A fitted model's guesses for materials that may not exist (not first-principles results)

Compound; Symmetry; Method; Elastic stiffness C12 [GPa]
La4MgMo2O12; R-3; ML-r²SCAN+U; 95
RbSb; P212121; ML-r²SCAN+rVV10; 10
BiSbSe3; R3m; ML-r²SCAN+rVV10; 25
MnRhIr2; P4/mmm; ML-DFT (r2SCAN); 186
Ba2Ca4AgSn5; P21; ML-DFT (r2SCAN); 22
CsRbCdSiSe4; Pca21; ML-r²SCAN+rVV10; 13
YCu4Sb6; I-42m; ML-DFT (r2SCAN); 54
Ti3Tl10Mo2O25; P-1; ML-DFT (r2SCAN); 88
Ga4Fe2Se3O6; Cccm; ML-DFT (r2SCAN); 45
Tl2CaMn3O8; P213; ML-r²SCAN+U; 68
Sr8La4Sb4PN3; P4/mmm; ML-DFT (r2SCAN); 27
Y2Er2CuGe7; Amm2; ML-DFT (r2SCAN); 56
Y6ScTa15Ge13; P-31m; ML-DFT (r2SCAN); 104
Ti2MoPd; Fm-3m; ML-DFT (r2SCAN); 120
Y3CO2; Immm; ML-DFT (r2SCAN); 71
Sr3Pd8; Immm; ML-DFT (r2SCAN); 75
Sr4Hf18Sc2Ti38O15; C2; ML-DFT (r2SCAN); 73
RaNH; I4mm; ML-DFT (r2SCAN); 24
F3In2Rh2; C2/m; ML-DFT (r2SCAN); 46
Ca3Zr4Zn2Ir6; P4/mmm; ML-DFT (r2SCAN); 86
Sc2TiAl4V7Ge4C2; P4/mmm; ML-DFT (r2SCAN); 76
La4MgGa3; P4/mmm; ML-DFT (r2SCAN); 32
Nb5V2GaCo3; Pm-3m; ML-DFT (r2SCAN); 136
SrRh12Ta6; Fm-3m; ML-DFT (r2SCAN); 178